Surrogate-model predictions

Calculations on cubic ZrMo2(111) on hexagonal BeO(0001)B with surrogate r²SCAN+rVV10 (remark: this method failed a lab check: work of separation) yield a W_sep of 2.9 J m-2.

With surrogate r²SCAN+rVV10, we obtain for tetragonal PdHg(110) on rhombohedral B(10-11) (remark: this method failed a lab check: work of separation) a W_sep of 2.4 J m-2.

With surrogate r²SCAN+rVV10, we obtain for cubic LaN(100) on tetragonal AlInP2(112) [zincblende (110)] a W_sep of 0.7 J m-2.

Calculations on Os(0001) on top of Si-terminated RuSi(111) (caesium chloride structure) with surrogate r²SCAN+rVV10 (remark: this method has passed no lab check, and failed one on pairs that react) yield a W_sep of 4.5 J m-2.

With surrogate r²SCAN+rVV10, we obtain for Sn(100) on top of MgSiN2(100) (β-NaFeO2 structure) (remark: this method failed its lab check) a W_sep of 1.2 J m-2.

With surrogate r²SCAN+rVV10, we obtain for P4/mmm NbRu(111) on P63/mmc Os(10-11) a W_sep of 5.8 J m-2.

With surrogate r²SCAN+rVV10, we obtain for tetragonal YB4(001) on hexagonal Cr2AlC(0001) a W_sep of 4.2 J m-2.

Calculations on tetragonal CoPt(001) on tetragonal MoSi2(001) with surrogate r²SCAN+rVV10 yield a W_sep of 4.4 J m-2.

Calculations on Fm-3m Ir2P(110) on Fm-3m Mg2Ge(110) with surrogate r²SCAN+rVV10 (remark: this method failed a lab check: work of separation) yield a W_sep of 2.7 J m-2.

With surrogate r²SCAN+rVV10, we obtain for Ca(111) on top of MoC(10−10) (tungsten carbide structure) (remark: this method has passed no lab check, and failed one on pairs that react) a W_sep of 3 J m-2.

Calculations on cubic Pd13Te3(100) on tetragonal MoSi2(001) with surrogate r²SCAN+rVV10 yield a W_sep of 3.8 J m-2.

Calculations on Cmcm Pd3Te2(110) on Pm-3m TiRe(110) with surrogate r²SCAN+rVV10 yield a W_sep of 3.9 J m-2.

Calculations on cubic Ir(100) on rhombohedral NaBiO3(0001) with surrogate r²SCAN+rVV10 (remark: this method failed a lab check: work of separation) yield a W_sep of 2.7 J m-2.

Calculations on Mo(110) on top of TiC(001) (rock salt structure) with surrogate r²SCAN+rVV10 (remark: this method has passed no lab check, and failed one on pairs that react) yield a W_sep of 3.9 J m-2.

With surrogate r²SCAN+rVV10, we obtain for hexagonal Zr5Si3(10-10) on orthorhombic Ca3SiO(001) (remark: this method failed a lab check: work of separation) a W_sep of 1.3 J m-2.

With surrogate r²SCAN+rVV10, we obtain for cubic Au(100) on tetragonal SrBr2(001) (remark: this method failed a lab check: work of separation) a W_sep of 0.5 J m-2.